rhombohedral SrNi2(PO4)2 [R-3, rhombohedral] / ML-r²SCAN+U / m_e* 21.3 m0
hexagonal WN [P-6m2, hexagonal], nitrogen vacancy (V(N)) diffusion, path: the easiest / ML-r²SCAN on a learned potential's paths / migration barrier E_m 1.51 eV
orthorhombic Mg4PdGa3 [Pmm2, orthorhombic], (010) surface / ML-r²SCAN / electron work function 3.94 eV
amorphous SiO2/HfO2 stack with an oxide layer whose cations are 75% barium and 25% calcium / ML-r²SCAN (remark: a learned potential made the glass; this method failed a lab check; the HfO2 is largely crystalline) / ΔV_T -1.278 V
hexagonal BaZrSe3 [P63, hexagonal] / ML-r²SCAN / predicted band gap 0.55 eV
Hf5Si3 deposited on O-terminated diamond (111) / ML-r²SCAN with HSE06 band edges (remark: this method failed a lab check) / n-type barrier height 3.13 eV
In2GaF9 [P321] / ML-r²SCAN / ε(0) 5.76
SiAs6Se11 [Iba2], (211) surface / ML-r²SCAN+rVV10 / IP 5.39 eV
rhombohedral Zr3ScMnAl3In3Hg [R-3m, rhombohedral] / ML-r²SCAN / shear elastic modulus 54 GPa
amorphous sodium zinc indium oxide (Zn/(Na+Zn+In) = 0.3, In/(Na+Zn+In) = 0.15) / ML-r²SCAN (remark: a learned potential made the glass) / static relative permittivity ε_r 10.8
orthorhombic YZnO2 [Amm2, orthorhombic] / ML-r²SCAN / K_0 119 GPa
Ba3SiO5 (112)/cubic GaN (110) heterojunction / ML-r²SCAN+rVV10 with HSE06 band edges / VBM of Ba3SiO5 relative to GaN 0.65 eV